Approximate values from a learned model (not simulated directly)

Crystal  Space group  Case  Method  Remark  Result
triclinic CrAg2Bi3Se4S5  No. 2  -  ML-r2SCAN+rVV10  -  bulk modulus 41.9 GPa
Ce(001)/anatase-structured TiO2(001) interface  -  -  ML-r2SCAN+rVV10 with HSE06 band edges  -  electron barrier -0.07 eV
(100) triclinic Nb2MoTe4 surface  No. 2  -  ML-r2SCAN+rVV10  -  surface energy 0.29 J/m²
monoclinic Mg3Mn2S30F10  No. 12  -  ML-r2SCAN+rVV10  -  mean electron effective mass 6.3 electron masses
cubic MgAg(100)/orthorhombic PdP2O6(010)  -  -  ML-r2SCAN+rVV10 with HSE06 band edges  this method failed a lab check  electron barrier 1.96 eV
tetragonal silver indium diselenide  No. 122  Se_In  ML-r2SCAN+rVV10 with HSE06 band edges  further charges may be stable  transition level above valence band (+1/0) 0.37 eV
OsZn  P4/mmm  -  ML-PBEsol + SOC  -  resistivity at 300 K 15.8 μΩ cm
amorphous Bi60Zr33Ti7 oxide  -  -  ML-r2SCAN with HSE06's shift  a learned potential made the glass; this method failed a lab check  predicted Tauc gap 3.44 eV
monolayer WSSe (Se side down) on RhTe2  -  -  ML-r2SCAN+rVV10 with HSE06 band edges  this method failed a lab check  electron barrier 1.48 eV
monoclinic AlAgBi4Te6Se2  No. 5  -  ML-DFT-r2SCAN  -  electronic permittivity by r2SCAN 17.6
PdAg3H  P4/mmm  -  ML-DFT-r2SCAN  -  predicted band gap 0.00 eV
Sc3Ti17Te4S24  I4/m  -  ML-DFT-r2SCAN  -  mean linear thermal expansion at 300 K 11.5 ppm/K
kukharenkoite-(La) (Ba2La(CO3)3F)  -  -  ML-DFT-r2SCAN  -  shear modulus 30.8 GPa
(10-10) hexagonal Zr4Ti3 surface  No. 174  -  ML-DFT-r2SCAN  -  surface energy 1.84 J/m²
rhombohedral sodium hexafluoroplatinate  No. 148  -  ML-r2SCAN and r2SCAN+rVV10  -  static dielectric constant 4.57
(103) orthorhombic LaZrO2N surface  No. 24  -  ML-DFT-r2SCAN  -  ionization potential 4.35 eV